Rough figures, taken from calculations and perturbed at random.

Note on the BaAg5(11-21)/trigonal GeO2(10-10) interface (remark: this method failed a lab check: a barrier's change between two metals on one substrate): hole barrier with approximate r2SCAN+rVV10 with HSE06 band edges is about 3.61 eV.
System: Fm-3m Al(110) on Cmcm TlI(001) (remark: this method failed a lab check: a barrier's change between two metals on one substrate); functional: approximate r2SCAN+rVV10 with HSE06 band edges; hole barrier: 1.37 eV.
We report the approximate r2SCAN+rVV10 with HSE06 band edges hole barrier for 1L PdSe2 in contact with Rh(100) (remark: the sheet didn't stay whole; this method failed a lab check: a barrier's change between two contacts, against spectra) as about 1.33 eV.
The approximate r2SCAN+rVV10 with HSE06 band edges hole barrier for Pm-3m TmMg(100) on I4/mmm Nd2O2Te(102) (remark: this method failed a lab check: a barrier's change between two metals on one substrate; 4f levels left out) is about 2.3 eV.
For a system consisting of Fm-3m YSe(100) on P-3m1 Ho2O2Se(01-11) (remark: this method failed a lab check: a barrier's change between two metals on one substrate; 4f levels left out), the approximate r2SCAN+rVV10 with HSE06 band edges hole barrier is 2.91 eV.
The approximate r2SCAN with HSE06 band edges data give the hole barrier for the interface between CaSi2 and Ge(110) as about -0.21 eV.
The approximate r2SCAN+rVV10 with HSE06 band edges data give the hole barrier for the AlB2(0001)/AlAsO4(0001) interface (remark: this method failed a lab check: a barrier's change between two metals on one substrate) as 5.43 eV.
At the approximate r2SCAN with HSE06 band edges level, the hole barrier for the interface between HfRu and InGaAs2(001) (remark: this method failed its lab check) is about 0.2 eV.
The approximate r2SCAN with hybrid band edges functional places the hole barrier for the Hf0.9Nd0.1O1.95/4H-SiC interface (remark: a learned potential made the glass; 4f levels left out) at about 2.12 eV.
Note on ZrO2 covered by crystalline Hf3Ta, interfacial oxygen 7 nm⁻² (remark: a learned potential made the glass; doubtful): hole barrier with approximate r2SCAN with HSE06 band edges is 4.02 eV.
At the approximate r2SCAN+rVV10 with HSE06 band edges level, the hole barrier for 1L MoTe2 in contact with ZrSiTe (remark: this method failed a lab check: a barrier's change between two contacts, against spectra) is about -0.09 eV.
For the interface between IrSi and Si(100), with interfacial Er (remark: this method failed its lab check; 4f levels left out), the approximate r2SCAN with HSE06 band edges hole barrier is about 0.7 eV.
In the case of 1L GaTe in contact with Ag(111) (remark: this method failed a lab check: a barrier's change between two contacts, against spectra), the hole barrier from approximate r2SCAN+rVV10 with HSE06 band edges is 1.26 eV.
Approximate r2SCAN with HSE06 band edges predicts the hole barrier for Ta2B on 6H-SiC(000-1) (remark: this method failed its lab check) to be 2.12 eV.
